Output of a DFT surrogate for known or invented materials.

Cr3Ga on InAlAs2(110) by ML-r²SCAN -> energy per unit interface area 1.65 J m⁻²
Co2Si on CdZnTe2(001) by ML-r²SCAN -> energy per unit interface area 1.60 J m⁻²
MgB$_2$/SiGe(110) Schottky junction by ML-r²SCAN -> energy per unit interface area 0.91 J m⁻²
ScB$_{12}$/Ga$_2$AsSb(001) Schottky junction by ML-r²SCAN -> energy per unit interface area 1.45 J m⁻²